Estimates, from a fitted model

For each compound: ML-estimated highest optical phonon frequency [meV]; ML-estimated enthalpy of formation [eV per atom]; ML-estimated compression modulus [GPa]
Zn₀.₅₂Fe₀.₄₈Cu₂GeSe₄: 33.8 -0.39 65
MoN₂: 119 -0.25 333
CsNaF3: 48.6 -2.51 26.5
Fe₂Ga₃Y₃O₁₂ garnet: 94.2 -2.76 170
TaCsF₆: 85.5 -3.43 12.6
ZrHSeN: 280 -1.20 59
CsIn2O2: 64.2 -1.47 38.4
Fe₂BiS₅: 51.4 -0.45 42.0
Ga₃Sm: 26.6 -0.58 70
Bi₂Sn₃Li₂O₁₀: 93.8 -1.80 125
ordered K₁.₅Na₀.₅NbO₄: 109 -2.51 45.6
Ba2NiO3: 74.4 -2.35 83
Co3Ta4H20C4N2O12: 376 -1.05 45.0
CoNa₂S₂: 45.9 -1.01 34.7
Tl0.9Cs0.1F3: 61.3 -1.94 40.7
CaIr0.62Pt0.38O3: 84.5 -1.91 166
Mn₃Na₂GeC₄: 121 -0.01 73
LiC₂AuN₂: 280 0.09 19.4
TaGeAs: 35.1 -0.46 164
Ag₂CS₃: 148 -0.03 31.5
NaSeFO₂: 102 -1.64 29.0
MgMnTe₂: 30.3 -0.77 35.9
Nd0.6Sm1.4MgSe4: 31.3 -1.92 60
CuCo₃P₅O₁₈: 154 -2.05 79
Ni₂SrSe₃: 31.2 -0.92 50
As₀.₆Ru₁.₄S₃: 56.4 -0.53 90
Si₂Sb: 55.8 0.03 56
Pt₃SnZn₃Se₁₁: 30.6 -0.50 52
CoCl3O9: 154 -0.27 21.7
Co₂O₉Te₂: 103 -1.18 143
NLi₄SeLi (P4/nmm, no. 129): 75.5 -0.87 45.0
ZnRb₃O₈: 125 -0.99 30.4